ML-r2SCAN gives Hf7GaSn7Ir8 [P1] a plasma energy of 2.03 eV. ML-r2SCAN predicts that Co1 Hf1 Nb2 W1 Zr3 [P1̄] has a plasma energy of 2.89 eV.